Machine-learning estimates, not calculations

[estimated r²SCAN+rVV10] Fm-3m LaS(100) on P-3m1 Ti2O(01-11): work of separation (WoS) = 1.32 J/m²
[estimated r²SCAN+rVV10] Pm-3m FeNi3(111) on I4/mmm SrO2(001) (remark: this method failed a lab check: work of separation): work of separation (WoS) = 3.61 J/m²
[estimated r²SCAN+rVV10] pyrite-type RuTe2 (110)/monoclinic Cu2GeS3 (010) junction: work of separation (WoS) = 0.93 J/m²
[estimated r²SCAN+rVV10] hexagonal Ti (10-10)/orthorhombic TiSi (001) junction: work of separation (WoS) = 4.01 J/m²